Machine-learning estimates, not calculations

HfSiO4 (I41/amd), nearest-neighbor pair of Mg replacing a Hf atom and C at a Si site
functional: surrogate HSE06
binding energy (positive if they attract) (C_Si(-2) + Mg_Hf(-2) → C_Si–Mg_Hf(-4)): -1.06 eV

wurtzite GaN (P63mc), Be on Ga's site next to interstitial K
functional: ML-estimated HSE06
binding energy (positive if they attract) (between neutral defects): 3.69 eV

bixbyite In2O3, Mo at a site normally held by In immediately neighbouring one Se atom in place of a host O atom
functional: ML-HSE06
charge-conserving binding energy for Mo_In(+3) + Se_O(0) → Mo_In–Se_O(+3): 0.14 eV

Si-I, Zn substituting for Si next to one N atom in an interstitial position
functional: estimated HSE06
complex binding energy for total charge -1: 1.57 eV